Estimated by a model fitted to DFT

wurtzite GaN, complex of Na at a Ga site and O in place of one N atom by ML-estimated HSE06 (remark: shallow levels aren't counted) -> transition level above valence band (0/-1) 0.69 eV
crystalline InGaZnO4, with Ga and Zn ordered in rows, Li_Ga-Y_In pair by ML-estimated HSE06 (remark: shallow levels aren't counted) -> ε(+1/0) − E_V 0.35 eV
cubic CaF2, Zn_Ca-V_Ca pair by ML-HSE06 (remark: shallow levels aren't counted) -> 0/-1 level relative to the VBM 1.73 eV
AlAs (space group F-43m), vacancy-mediated Ca diffusion, zinc-blende, on Al's site, paired with a vacancy of Al, charge -4 by surrogate r2SCAN -> rate-limiting migration barrier 2.18 eV